ML estimates for possibly hypothetical materials.

crystal	symmetry	functional	Drude plasma energy ħΩ_p [eV]
rhombohedral Fe$_{8}$MgSc$_{3}$	No. 160	ML-r2SCAN meta-GGA	3.18
tetragonal Ge$_{5}$Mn$_{4}$Rh	No. 123	ML-r2SCAN meta-GGA	3.75
Au4C	I4/m	ML-r2SCAN meta-GGA	4.44
CuAsTe	Pnma	ML-r2SCAN+rVV10	1.55